Properties predicted by machine learning for possibly hypothetical materials

We ran ML-HSE06+SOC on the interface of InₓGa₁₋ₓAs (x = 0.75) with Si₁₋ₓGeₓ (x = 0.5625), (001) orientation, at the in-plane lattice constant of GaAs (remark: this method failed a lab check) and found that its valence band offset of In₀.₇₅Ga₀.₂₅As with respect to Si₀.₄₃₇₅Ge₀.₅₆₂₅ is 0.03 eV.

When In0.1875Al0.6875Ga0.125As/In0.75Ga0.25As0.0625P0.9375 on In0.8125Al0.1875As(001) is calculated with ML-HSE06+SOC (remark: this method failed a lab check), the valence band offset of In₀.₁₈₇₅Al₀.₆₈₇₅Ga₀.₁₂₅As with respect to In₀.₇₅Ga₀.₂₅As₀.₀₆₂₅P₀.₉₃₇₅ is 0.05 eV.

When the interface of Al₀.₇₅Ga₀.₂₅As₀.₈₇₅Sb₀.₁₂₅ with AlAs₁₋ₓPₓ (x = 0.1875), (001) orientation, at the in-plane lattice constant of GaAs is calculated with ML-HSE06+SOC (remark: this method failed a lab check), the valence band offset of Al₀.₇₅Ga₀.₂₅As₀.₈₇₅Sb₀.₁₂₅ with respect to AlAs₀.₈₁₂₅P₀.₁₈₇₅ is 0.51 eV.

We ran ML-HSE06+SOC on InAs0.6875P0.3125/GaAs0.5Sb0.5 on GaSb(001) (remark: this method failed a lab check) and found that its valence band offset of InAs₀.₆₈₇₅P₀.₃₁₂₅ with respect to GaAs₀.₅Sb₀.₅ is -0.51 eV.

When the interface of AlAs₁₋ₓSbₓ (x = 0.875) with InₓGa₁₋ₓSb (x = 0.0625), (001) orientation, at the in-plane lattice constant of InAs is calculated with ML-HSE06+SOC (remark: this method failed a lab check), the valence band offset of AlAs₀.₁₂₅Sb₀.₈₇₅ with respect to In₀.₀₆₂₅Ga₀.₉₃₇₅Sb is -0.56 eV.

When the interface of AlAs₁₋ₓSbₓ (x = 0.9375) with InₓGa₁₋ₓSb (x = 0.5625), (001) orientation, at the in-plane lattice constant of InP is calculated with ML-HSE06+SOC (remark: this method failed a lab check), the valence band offset of AlAs₀.₀₆₂₅Sb₀.₉₃₇₅ with respect to In₀.₅₆₂₅Ga₀.₄₃₇₅Sb is -0.67 eV.

When the interface of Zn₀.₂₅Cd₀.₇₅S₀.₈₇₅Se₀.₁₂₅ with CdS₁₋ₓTeₓ (x = 0.0625), (001) orientation, at the in-plane lattice constant of GaAs is calculated with ML-HSE06+SOC (remark: this method failed a lab check), the valence band offset of Zn₀.₂₅Cd₀.₇₅S₀.₈₇₅Se₀.₁₂₅ with respect to CdS₀.₉₃₇₅Te₀.₀₆₂₅ is -0.26 eV.

We ran ML-HSE06+SOC on the interface of InP with InₓGa₁₋ₓAs (x = 0.0625), (001) orientation, at the in-plane lattice constant of InP (remark: this method failed a lab check) and found that its valence band offset of InP with respect to In₀.₀₆₂₅Ga₀.₉₃₇₅As is -0.59 eV.

We ran ML-HSE06+SOC on the interface of GaAs₁₋ₓSbₓ (x = 0.1875) with InₓAl₁₋ₓP (x = 0.1875), (001) orientation, at the in-plane lattice constant of InP (remark: this method failed a lab check) and found that its valence band offset of GaAs₀.₈₁₂₅Sb₀.₁₈₇₅ with respect to In₀.₁₈₇₅Al₀.₈₁₂₅P is 0.86 eV.

We ran ML-HSE06+SOC on Al0.1875Ga0.8125As0.4375P0.5625/Al0.0625Ga0.9375As on GaP(110) (remark: this method failed a lab check) and found that its valence band offset of Al₀.₁₈₇₅Ga₀.₈₁₂₅As₀.₄₃₇₅P₀.₅₆₂₅ with respect to Al₀.₀₆₂₅Ga₀.₉₃₇₅As is -0.48 eV.

When the interface of Al₀.₃₇₅Ga₀.₆₂₅As₀.₈₇₅P₀.₁₂₅ with Al₀.₅Ga₀.₅As₀.₆₈₇₅P₀.₃₁₂₅, (001) orientation, at the in-plane lattice constant of In₀.₀₆₂₅Al₀.₉₃₇₅P is calculated with ML-HSE06+SOC (remark: this method failed a lab check), the valence band offset of Al₀.₃₇₅Ga₀.₆₂₅As₀.₈₇₅P₀.₁₂₅ with respect to Al₀.₅Ga₀.₅As₀.₆₈₇₅P₀.₃₁₂₅ is 0.20 eV.

When the interface of ZnₓCd₁₋ₓS (x = 0.8125) with ZnS, (001) orientation, at the in-plane lattice constant of GaAs is calculated with ML-HSE06+SOC (remark: this method failed a lab check), the valence band offset of Zn₀.₈₁₂₅Cd₀.₁₈₇₅S with respect to ZnS is -0.07 eV.